# Approximate values from a learned model for possibly hypothetical materials (not first-principles results)

Task: estimate the ML-r2SCAN+rVV10 with HSE06 band edges result for C2/m TaTe2(20-1) on F-43m BeS(110) (remark: this method failed a lab check).
Answer: Schottky barrier Φn 1.83 eV

Task: estimate the ML-r2SCAN+rVV10 with HSE06 band edges result for P6/mmm LaZn5(11-21) on Pnma BaCO3(100) (remark: this method failed a lab check).
Answer: Schottky barrier Φn 2.16 eV